Machine-learning estimates for real and hypothetical materials (not simulated directly)

compound & symmetry & system & theory & remark & E$_{form}$ (E$_{F}$ at midgap) [eV] \\
\hline
barium oxide BaO & Fm$\bar{3}$m, #225 & Ba$_\text{i}$ defect, Δμ at the growth limit of lowest defect ΔH$_{f}$ & ML-r2SCAN+rVV10 with HSE06 band edges & further charges may be stable & 2.84 \\